Estimates, from a fitted model

# ML-estimated hardness [GPa]; ML-estimated highest phonon frequency [meV]
Ti0.3V0.7Si is 11.9, 58.5
PrPtSi is 5.1, 39.2
Ge2Mn is 4.69, 32.0
Cs2K6SI2O12 is 1.46, 110
Pr2TaAuP2O12 is 6.3, 139
O4Zn2Zr is 8.6, 87.4
Gd2.985Nd0.015Sc1.994Cr0.006Rh3O12 is 11.3, 85.3
LiCdBi is 1.36, 25.1
LuNi3Si is 7.7, 47.3
NTa0.72Ti0.28 is 23.4, 78.6
Br4Cl2Pb is 0.53, 40.4
FeV2 is 7.2, 40.1
Ca6Fe23 is 4.13, 38.5
Y3B5O12 [Ia-3d] is 16.0, 150
B2Fe3Ru4 is 10.0, 65.7
BaP3 [I4/mmm] is 4.09, 57.4
AlMnTb is 4.75, 37.0
TiCu2S3 is 2.51, 49.3
Fe0.2SiNi0.8 is 6.1, 53.0
monoclinic InSe8Sn4 [C2/m, No. 12] is 1.50, 28.0
Ta0.01Ti0.07Nb1.93Fe0.07Pb0.93O6 is 4.62, 113
Ga5O12Sb3 is 5.9, 107
B3Mn2 is 19.0, 108
Fe2Ge2Hf is 6.4, 39.4